Rough figures, taken from calculations and perturbed at random.

For the Bi–Pt complex (Bi_Si–Pt_Si) in Si (remark: Bi_Si–Pt_Si(-1) has rearranged away from the named sites), approximate r2SCAN gives the acceptor level (0/-) above E_v as about 0.53 eV.
Our approximate r2SCAN estimate of the upper limit on E_mig for 3D diffusion for Fe_i diffusion in AlN (net charge 0, unpaired electrons: 2) (remark: 2 of the search's elastic bands or relaxations gave no result, which could hide a lower path) is 2.3 eV.
Checked the approximate r2SCAN dopant energy on the Ga sublattice deep inside Al0.25Ga0.75N, relative to the primary interface site for Sc incorporated on Al or Ga sites at the Al0.25Ga0.75N/GaN(0001) heterojunction interface (2.85×10¹⁴ cm⁻²) and got 0.01 eV.
We report the approximate r2SCAN segregation energy per defect for a Σ13(510) grain boundary in W, second form, with S in hole 2 as about -4.2 eV.
Note that the approximate HSE06 binding energy E_b (neutral pair from neutral constituents, positive if bound) for the Sn–Co complex (Sn_Si–Co_i) in Si is 0.26 eV.
We consider a lanthanum–oxygen divacancy (V_La–V_O) in rhombohedral perovskite AlLaO3, for which the approximate r2SCAN energy of the lowest-lying structure found with net charge -1 and pair distance 4.64 Å, referenced to the closest pair is 0.1 eV.
The table lists the approximate dielectric-dependent hybrid+SOC VBM of β-Al0.5Ga1.5O3 relative to β-Al0.25In0.25Ga1.5O3 for the junction between β-(Al0.25Ga0.75)2O3 and β-Al0.25In0.25Ga1.5O3, (−201) orientation, at the in-plane lattice constant of β-Al0.25In0.25Ga1.5O3 (remark: this method failed a lab check: barrier for holes) as -0.02 eV.
For reference, the approximate r2SCAN+rVV10 work of separation for Ir(111) in contact with YAlO3(100) (remark: this method failed a lab check: a work of adhesion's change between two substrates) is about 1.70 J m⁻².
The predicted double acceptor level (-/2-) below E_c for the F–Si complex (F_O–Si_Y) in C-type Y2O3, using approximate HSE06, is about 0.6 eV.
With approximate r2SCAN, the transition level (2-/4-) above E_v for Ga on Hf's site next to Sc on Hf's site in HfZrO4 (Pc, an ordered alloy) (remark: Ga_Hf–Sc_Hf(-4) can rearrange into a lower defect; some electrons of Ga_Hf–Sc_Hf(-4) may be the host's own; the host may rearrange around Ga_Hf–Sc_Hf(-4)) is 4.69 eV.
Question: For I-42d AgInSe2(110) on Pnma PbCl2(101), what is the CBM of AgInSe2 relative to PbCl2 in approximate r2SCAN+rVV10 with HSE06 band edges? Answer: -0.9 eV.
With approximate r2SCAN with HSE06 band edges, the E_F − E_v at the interface for HfZn2 deposited on 6H-SiC(0001) (remark: this method failed its lab check) is 2.1 eV.
